# Output of a DFT surrogate for materials that may not exist

Crystal; Method; Dipole-induced potential shift at the interface [eV]
BN(0001) (P63/mmc)/Ca4Sb2O(001) (I4/mmm); ML-r2SCAN+rVV10; -0.5
Bi2Te3(0001) (R-3m)/CdZnTe2(100) (P-4m2) [zincblende (110)]; ML-r2SCAN+rVV10; -0.1
Pmna PdP2O6(210) on I4/mmm Ba3In2O6(001); ML-r2SCAN+rVV10; 3.1
MgBr2(0001) (P-3m1)/InF3(10-14) (R-3c), fit 2; ML-r2SCAN+rVV10; -0.5
Fe2O3(01-12) (R-3c)/AlSb(111)A (F-43m), fit 3; ML-r2SCAN+rVV10; -0.1
Ag(100) (Fm-3m)/PbF2(110) (Fm-3m); ML-r2SCAN+rVV10; 0.7
P4/nmm PbClF(001) on Fm-3m CaO(100); ML-r2SCAN+rVV10; 0.4
Pt(100) (Fm-3m)/BeO2H2(101) (P212121), fit 2; ML-r2SCAN+rVV10; 1.6
PbTe(110) (Fm-3m)/B(10-11) (R-3m); ML-r2SCAN+rVV10; -0.7
TiCoSb(110) (F-43m)/SiC2N4(100) (Pn-3m), fit 4; ML-r2SCAN+rVV10; -2.0
C(0001) (P63/mmc)/Ba3As2O8(0001) (R-3m); ML-r2SCAN+rVV10; 0.2
AuZn(110) (Pm-3m)/Cu2ZnSiS4(110) (Pmn21); ML-r2SCAN+rVV10; 0.2
Pnma NdGaO3(001) on Fm-3m Ba2MgWO6(110); ML-r2SCAN+rVV10; 0.6
Pm-3m TiRe(110) on F-43m ZnS(100), fit 2; ML-r2SCAN+rVV10; -1.1
IrF3(10-14) (R-3c)/SrMoO4(001) (I41/a); ML-r2SCAN+rVV10; 2.4
ZrTe5(021) (Cmcm)/Bi2Se3O10(100) (C2/c); ML-r2SCAN+rVV10; -0.5
I41md TaAs(001) on P4/nmm BiOCl(001); ML-r2SCAN+rVV10; -0.4
Ni3P(100) (I-4)/Ca2Ge(001) (Pnma); ML-r2SCAN+rVV10; 2.1
CdP2(100) (Pna21)/CuGaS2(110) (I-42d); ML-r2SCAN+rVV10; -0.9
WSi2(001) (I4/mmm)/CsPbF3(100) (Pm-3m); ML-r2SCAN+rVV10; 1.3
SrTa2O6(100) (Pnma)/SnO(001) (P4/nmm); ML-r2SCAN+rVV10; -0.1
Bi2MoO6(100) (Pca21)/Er2O2Se(01-11) (P-3m1); ML-r2SCAN+rVV10; 0.6
Sc2Te3(001) (Fddd)/MoSe2(0001) (P63/mmc); ML-r2SCAN+rVV10; 0.2
P63/mmc PdTe(0001) on F-43m CuI(110); ML-r2SCAN+rVV10; 0.0